Compound & Space group & Case & Theory & Remark & Result \\
\hline
SrY₂Pt₉ & R3̄m, rhombohedral & neutral Pt-site vacancy & ML-r²SCAN & - & net moment change per monovacancy (ΔM_vac) 0.000 Bohr magnetons \\
Hf₃Ga₂Ni₃Rh & Pmma, orthorhombic & - & ML-r²SCAN & - & hyperbolic bandwidth 0.004 eV \\
amorphous Si37In37W14Sn12 oxide & - & - & ML-r2SCAN+rVV10 & a learned potential made the glass & average distance between bonded atoms 1.935 Å \\
Tl₂Zr₂O₇ & P1̄, triclinic & O self-interstitial & ML-r2SCAN with HSE06 band edges & further charges may be stable & trap depth E_c − E_t (0/-1) 1.07 eV \\